Machine-learning estimates, not calculations

surrogate r²SCAN+rVV10 predicts that the Co2AlSi2(0001)/Rb2Se(111) interface (remark: this method failed a lab check: work of separation) has a work of separation of 0.4 J/m². surrogate r²SCAN+rVV10 predicts that the ScSi(111)/BeSe(110) interface (remark: this method failed a lab check: work of separation) has a work of separation of 0.9 J/m². surrogate r²SCAN+rVV10 gives P212121 BaGeO3(001) on P42/m La2Pd2O5(110) a work of separation of 1.1 J/m². surrogate r²SCAN+rVV10 predicts that the Nb2C(100)/VTc(110) interface has a work of separation of 3.8 J/m². surrogate r²SCAN+rVV10 gives the Zr5Ge3(10-10)/Zn(0001) interface a work of separation of 2.8 J/m². surrogate r²SCAN+rVV10 gives Ti-terminated PbTiO3(100) (tetragonal perovskite type) with an AgMg(110) overlayer (remark: this method failed a lab check: a work of adhesion's change between two substrates) a work of separation of 1.3 J/m². surrogate r²SCAN+rVV10 predicts that the CaAg(001)/Rh(111) interface has a work of separation of 2.8 J/m². surrogate r²SCAN+rVV10 predicts that Pm-3m FeNi3(111) on Pm-3m RuAl(110) has a work of separation of 4.4 J/m². surrogate r²SCAN+rVV10 predicts that Fd-3m Bi2Ru2O7(100) on P4/mbm RbAlF4(111) (remark: this method failed a lab check: work of separation) has a work of separation of 0.5 J/m². surrogate r²SCAN+rVV10 predicts that the PbS(110)/BaBiO3(010) interface has a work of separation of 0.8 J/m². surrogate r²SCAN+rVV10 gives P6/mmm NbB2(10-11) on P42/nmc ZrO2(100) (remark: this method failed a lab check: work of separation) a work of separation of 1.5 J/m². surrogate r²SCAN+rVV10 gives the Hf3Al3C5(0001)/MgGeN2(010) interface (remark: this method failed a lab check: work of separation) a work of separation of 2.8 J/m². surrogate r²SCAN+rVV10 gives Fd-3m YRh2(110) on Fm-3m YH2(110) a work of separation of 2.8 J/m². surrogate r²SCAN+rVV10 predicts that the CaAg(010)/FePt(001) interface has a work of separation of 2.5 J/m². surrogate r²SCAN+rVV10 predicts that the orthorhombic perovskite BaTiO3(010)/KMgF3(100) interface has a work of separation of 0.9 J/m². surrogate r²SCAN+rVV10 gives the IrGe(101)/Ta3B2(111) interface a work of separation of 4.5 J/m².